According to ML-r²SCAN+rVV10, a vanadium tetrasulphide(11-1) slab [C2/c, monoclinic] has a predicted E_gap at the surface of 1.3 eV.

At the ML-DFT-r2SCAN level, the (010) surface of CsUOBr4 [C2/m] (from the bulk band edges) shows an EA of 4.4 eV.

At the ML-DFT-r2SCAN level, CrIr2Ni [Cmcm, orthorhombic] shows an ε″ (interband, 0.75 eV) of 74.

At the ML-DFT-r2SCAN level, ZnInGa2Ag11 [C2/m] shows an unscreened Drude plasma frequency ħω_p of 7.1 eV.

At the ML-r²SCAN+rVV10 level, AgAl2GeTe4 [I-42m, tetragonal] shows a compressional wave velocity of 3.3 km s⁻¹.

According to ML-r²SCAN+rVV10, SSbTe2Y4 [P2/m, monoclinic] has a reflectivity at 633 nm of 30 %.

According to ML-r²SCAN+U, F52K9Mo2Tl6V9 [R-3m, rhombohedral] has an energy separation to the next conduction band of the same spin of 0.0 eV.

According to ML-DFT-r2SCAN, LaRh2Cu4 [I4/mmm] has an elastic tensor component C44 of 36 GPa.

According to ML-GW (G₀W₀@r²SCAN), Eu2ZnWO6 [Fm-3m] has a predicted band gap including spin-orbit coupling of 0.9 eV.

At the ML-r²SCAN+U level, ScZn3Cr2P3O15 [C2] shows a vib. free energy (50 K) of 85 meV per atom.

According to ML-DFT-r2SCAN, Al7ScZn5 [Imm2, orthorhombic] has a ρ × λ (best axis) of 11 ×10⁻¹⁶ Ω m².

According to ML-DFT-r2SCAN, NbSe8Sn6Ta [F-43m, cubic] has a maximum d33 over all directions of 8 pC/N.

According to ML-r²SCAN+rVV10 shifted to the HSE06 gap, Cs2Te6ThU [Fm-3m, cubic] has a 589 nm absorption coefficient due to k-conserving transitions of 25 per μm.

At the ML-DFT-r2SCAN level, YAl2InO6 [P21/c] shows a mass density of 5.4 g cm⁻³.

At the ML-DFT-r2SCAN level, CaSc2O4 [Cmcm] (at 300 K) shows a phononic part of the thermal conductivity of 11 W/mK.

According to ML-DFT-r2SCAN, GaNi6Pt5 [Immm, orthorhombic] has a density of states at the Fermi level of 1.0 per eV per atom.